# Predictions of a model fitted to DFT for materials that may not exist

CdZn7Mg8S16 (space group Cm) / ML-r²SCAN+rVV10 / hole mass: 1.38 m_e